Rough figures, taken from calculations and perturbed at random

[approximate HSE06] monoclinic HfO2, Y_Hf-Y_Hf complex: transition level above valence band (0/-1) = 1.21 eV